## LaScO3/PbTiO3 (substrate: GdScO3(001))
an ML model of a dielectric-dependent hybrid+SOC results
remark: this method failed a lab check
electron barrier from the first layer into the second: -2.78 eV

## BiAl0.75Lu0.25O3/Ba0.5Sr0.5Zr0.25Ti0.75O3 (substrate: SrTiO3(001))
an ML model of a dielectric-dependent hybrid+SOC results
remark: this method failed a lab check
electron barrier from the first layer into the second: -0.17 eV

## YSc0.75In0.25O3/KNbO3 (substrate: PbHfO3(001))
an ML model of a dielectric-dependent hybrid+SOC results
remark: this method failed a lab check
electron barrier from the first layer into the second: -3.19 eV

## Ba0.5Sr0.5TiO3/SrHfO3 (substrate: SrTiO3(001))
an ML model of a dielectric-dependent hybrid+SOC results
remark: this method failed a lab check
electron barrier from the first layer into the second: 2.28 eV

## KNbO3/Sr0.5Ca0.5Zr0.5Ti0.5O3 (substrate: LaInO3(001))
an ML model of a dielectric-dependent hybrid+SOC results
remark: this method failed a lab check
electron barrier from the first layer into the second: 1.33 eV

## LaInO3/Ba0.5Sr0.5ZrO3 (substrate: Sr0.5Pb0.5ZrO3(001))
an ML model of a dielectric-dependent hybrid+SOC results
remark: this method failed a lab check
electron barrier from the first layer into the second: 0.14 eV

## KTaO3/K0.5Na0.5Ta0.25Nb0.75O3 (substrate: LaGaO3(001))
an ML model of a dielectric-dependent hybrid+SOC results
remark: this method failed a lab check
electron barrier from the first layer into the second: -0.45 eV

## β-Al1.25In0.5Ga0.25O3/β-Al1.25In0.25Ga0.5O3 (substrate: β-AlGaO3(001))
an ML model of a dielectric-dependent hybrid+SOC results
remark: this method failed a lab check
electron barrier from the first layer into the second: 0.29 eV

## LaGa0.75Sc0.25O3/Ba0.5Pb0.5SnO3 (substrate: LaGaO3(001))
an ML model of a dielectric-dependent hybrid+SOC results
remark: this method failed a lab check
electron barrier from the first layer into the second: -3.18 eV

## BaTiO3/LaScO3 (substrate: PbSn0.75Ti0.25O3(001))
an ML model of a dielectric-dependent hybrid+SOC results
remark: this method failed a lab check
electron barrier from the first layer into the second: 2.75 eV

## KTaO3/K0.5Na0.5TaO3 on SrTiO3(001)
an ML model of a dielectric-dependent hybrid+SOC results
remark: this method failed a lab check
electron barrier from the first layer into the second: 0.19 eV

## β-AlGaO3/β-Al0.25In0.25Ga1.5O3 on β-Al0.25In0.5Ga1.25O3(−201)
an ML model of a dielectric-dependent hybrid+SOC results
remark: this method failed a lab check
electron barrier from the first layer into the second: -0.61 eV

## LaInO3/BaGeO3 (substrate: BaZr0.5Sn0.5O3(001))
an ML model of a dielectric-dependent hybrid+SOC results
remark: this method failed a lab check
electron barrier from the first layer into the second: -3.07 eV

## SrZr0.75Sn0.25O3/KTaO3 (substrate: SrZr0.75Sn0.25O3(001))
an ML model of a dielectric-dependent hybrid+SOC results
remark: this method failed a lab check
electron barrier from the first layer into the second: -2.15 eV

## KTa0.5Nb0.5O3/SrHfO3 (substrate: LaScO3(001))
an ML model of a dielectric-dependent hybrid+SOC results
remark: this method failed a lab check
electron barrier from the first layer into the second: 2.75 eV

## β-Al0.5Ga1.5O3/β-Al1.25In0.5Ga0.25O3 (substrate: β-Al0.5In0.25Ga1.25O3(−201))
an ML model of a dielectric-dependent hybrid+SOC results
remark: this method failed a lab check
electron barrier from the first layer into the second: 0.34 eV

## β-Ga2O3/β-AlGaO3 on β-AlIn0.25Ga0.75O3(010)
an ML model of a dielectric-dependent hybrid+SOC results
remark: this method failed a lab check
electron barrier from the first layer into the second: 1.11 eV

## β-Al1.5Ga0.5O3/β-Al1.25In0.5Ga0.25O3 (substrate: β-AlIn0.25Ga0.75O3(−201))
an ML model of a dielectric-dependent hybrid+SOC results
remark: this method failed a lab check
electron barrier from the first layer into the second: -0.61 eV

## NaTa0.5Nb0.5O3/KTaO3 on SrTiO3(001)
an ML model of a dielectric-dependent hybrid+SOC results
remark: this method failed a lab check
electron barrier from the first layer into the second: -0.06 eV

## Sr0.5Pb0.5HfO3/KTa0.5Nb0.5O3 (substrate: SrZrO3(001))
an ML model of a dielectric-dependent hybrid+SOC results
remark: this method failed a lab check
electron barrier from the first layer into the second: -1.76 eV

## LaGa0.5Lu0.5O3/LaGa0.5In0.5O3 (substrate: YInO3(001))
an ML model of a dielectric-dependent hybrid+SOC results
remark: this method failed a lab check
electron barrier from the first layer into the second: -1.46 eV

## YScO3/CaZr0.75Ti0.25O3 on BaSnO3(001)
an ML model of a dielectric-dependent hybrid+SOC results
remark: this method failed a lab check
electron barrier from the first layer into the second: -1.74 eV

## Ca0.5Pb0.5ZrO3/PbTiO3 (substrate: SrZrO3(001))
an ML model of a dielectric-dependent hybrid+SOC results
remark: this method failed a lab check
electron barrier from the first layer into the second: -1.98 eV

## Ba0.5Pb0.5Hf0.25Ti0.75O3/KTaO3 on BiSc0.75In0.25O3(001)
an ML model of a dielectric-dependent hybrid+SOC results
remark: this method failed a lab check
electron barrier from the first layer into the second: 0.25 eV

## Sr0.5Ca0.5TiO3/AgNbO3 on YInO3(001)
an ML model of a dielectric-dependent hybrid+SOC results
remark: this method failed a lab check
electron barrier from the first layer into the second: -0.67 eV

## β-In0.25Ga1.75O3/β-AlGaO3 (substrate: β-Al0.5Ga1.5O3(−201))
an ML model of a dielectric-dependent hybrid+SOC results
remark: this method failed a lab check
electron barrier from the first layer into the second: 0.94 eV

## PbHfO3/PbHf0.5Ti0.5O3 (substrate: Ba0.5Sr0.5TiO3(001))
an ML model of a dielectric-dependent hybrid+SOC results
remark: this method failed a lab check
electron barrier from the first layer into the second: 0.21 eV

## PbZr0.25Ti0.75O3/KNbO3 (substrate: PbSn0.5Ti0.5O3(001))
an ML model of a dielectric-dependent hybrid+SOC results
remark: this method failed a lab check
electron barrier from the first layer into the second: -0.45 eV

## LaScO3/SrZr0.25Sn0.75O3 (substrate: AgTaO3(001))
an ML model of a dielectric-dependent hybrid+SOC results
remark: this method failed a lab check
electron barrier from the first layer into the second: -1.25 eV

## β-Al0.5In0.25Ga1.25O3/β-Al1.5Ga0.5O3 on β-Ga2O3(001)
an ML model of a dielectric-dependent hybrid+SOC results
remark: this method failed a lab check
electron barrier from the first layer into the second: 1.07 eV

## SrSnO3/SrZr0.75Sn0.25O3 (substrate: PbSnO3(001))
an ML model of a dielectric-dependent hybrid+SOC results
remark: this method failed a lab check
electron barrier from the first layer into the second: 2.18 eV

## KTaO3/NaSbO3 (substrate: LaAlO3(001))
an ML model of a dielectric-dependent hybrid+SOC results
remark: this method failed a lab check
electron barrier from the first layer into the second: -0.60 eV